Surrogate-model predictions for known or invented materials (not calculations).

Crystal & Symmetry & Case & Functional & Result \\
\hline
In$_{4}$GaSc$_{3}$P$_{8}$ & No. 1 & - & ML-r²SCAN+rVV10 & Young's modulus 73 GPa \\
Na$_{3}$BiS$_{3}$ & No. 198 & at 300 kelvin & ML-r2SCAN & median speed (heat carriers) 1.7 km/s \\
BNp$_{2}$S$_{4}$ & No. 43 & - & ML-r2SCAN & electron density of states mass 4 m_e \\
V4Ag2Mo2Se9 & P21 & - & ML-r2SCAN & cohesive energy 4.2 eV/atom \\
CoRuSn$_{4}$ & No. 97 & - & ML-r2SCAN & states at the Fermi level 0.40 per eV per atom \\
Ta$_{6}$ZnCu$_{5}$ & No. 65 & - & ML-r2SCAN & elastic constant (C33) 232 GPa \\
ScNiSb & P-62m & - & ML-r2SCAN & least unscreened plasma energy over polarisations 1.1 eV \\
Pd$_{2}$CF & No. 74 & - & ML-r2SCAN & colour CIELAB (L*) 68 \\